Output of a DFT surrogate for possibly hypothetical materials (not calculations):

formula & space group & system & theory & remark & result \\
\hline
amorphous Hf$_{0.6}$Si$_{0.4}$O$_2$/SiGe$_3$ gate stack & - & - & ML-r²SCAN with hybrid band edges & a learned potential made the glass; this method failed a lab check & conduction band offset (Hf$_{0.6}$Si$_{0.4}$O$_2$ minus SiGe$_3$) 2.84 eV \\
Fe3ZnGe2 & P4/mmm & - & ML-r2SCAN & - & shear modulus G 63 GPa \\
K2Cu2USe4 & C2/m & - & ML-r²SCAN and r²SCAN+rVV10 & - & static k value 11.6 \\
ZnCdSe (50% Zn)/GaAsSb (43.75% Sb) heterojunction, pseudomorphic on In$_{0.75}$Al$_{0.25}$As(001) & - & - & ML-HSE06 with spin–orbit coupling & this method failed a lab check & hole barrier from Zn$_{0.5}$Cd$_{0.5}$Se into GaAs$_{0.5625}$Sb$_{0.4375}$ -1.21 eV \\
Na2PuCl5 & Pnma & - & ML-r²SCAN+rVV10 and PBEsol+U & - & high-frequency dielectric constant ε$_∞$ 3.37 \\
TiSb$_2$ contact on 4H-SiC(0001) & - & - & ML-r²SCAN with HSE06 band edges & this method failed a lab check & n-type Schottky barrier height 1.13 eV \\
germanium-tellurium-selenium glass (39 at.% Ge, 10 at.% Te and 51 at.% Se) & - & - & ML-r²SCAN with HSE06's shift & a learned potential made the glass; this method failed a lab check & predicted optical band gap (Tauc) 1.08 eV \\
Ni$_2$P contact on Ga$_2$AsP(001) & - & - & ML-r2SCAN & - & specific interface energy γ$_i$ 0.98 J/m² \\
Cs$_2$PaUS$_6$ & Fm-3m & (111) facet, from the bulk band edges & ML-HSE06 & - & ionisation energy 5.31 eV \\
CuAg$_5$ & P4/mmm & - & ML-r2SCAN & - & shear modulus G 29.2 GPa \\
β-Al$_{0.5}$In$_{0.5}$GaO$_3$/β-(Al$_{0.125}$Ga$_{0.875}$)$_2$O$_3$ heterojunction, pseudomorphic on β-Al$_{0.5}$Ga$_{1.5}$O$_3$(001) & - & - & an ML model of a dielectric-dependent hybrid with spin–orbit coupling & this method failed a lab check & hole barrier from β-Al$_{0.5}$In$_{0.5}$GaO$_3$ into β-Al$_{0.25}$Ga$_{1.75}$O$_3$ 0.28 eV \\
Pm-3m ZrRh3(110) on Pnma YAlO3(001) & - & - & ML-r²SCAN+rVV10 with HSE06 band edges & this method failed a lab check & n-type Schottky barrier height 3.70 eV \\
AgCd$_2$AlTe$_4$ & I-42m & point defect Cr$_{\mathrm{Al}}$ & ML-DD-RSH-CAM & further charges may be stable & (0/−) level relative to the valence band maximum 0.75 eV \\
Ag$_5$(AsO$_4$)Se & P4/nmm & (100) facet, from the bulk band edges & ML-r2SCAN & - & ionisation energy 5.33 eV \\
W & Im-3m & dilute Al solute & ML-r2SCAN & - & heat of solution with respect to the pure elemental solute 0.02 eV \\
As2S3 & P21/c & N on S's site & ML-HSE06 & further charges may be stable & (0/−) level relative to the valence band maximum 0.82 eV \\
ScVO$_4$(101) contacted by PdCoO$_2$(01-12) & - & - & ML-r²SCAN+rVV10 with HSE06 band edges & this method failed a lab check & n-type Schottky barrier height 1.04 eV \\
Na$_2$PtO$_2$(010)/tetragonal BaTiO$_3$(110) interface & - & - & ML-r²SCAN+rVV10 & this method failed a lab check & W$_{sep}$ 1.08 J/m² \\
Ba$_2$MgB$_6$O$_{12}$ & R-3 & neutral point defect Vac$_{\mathrm{B}}$, B-rich & ML-r2SCAN & - & defect formation energy 9.24 eV \\
Ca3Cu2Ag4 & C2/m & - & ML-r2SCAN & - & predicted electronic band gap 0.00 eV \\
HgZn3Se4 & Pmn21 & - & ML-HSE06 & - & high-frequency dielectric constant ε$_∞$ 6.65 \\
Tl$_4$MnTa$_3$O$_{14}$ & R-3m & - & ML-r2SCAN & - & enthalpy of formation -2.06 eV per atom \\
Cs$_2$Al$_4$SnTe$_8$ & P3m1 & - & ML-HSE06 & - & predicted electronic band gap 1.77 eV \\
LiCu$_2$SbS$_4$ & I-4 & - & ML-r²SCAN+rVV10 & - & enthalpy of formation -0.52 eV per atom \\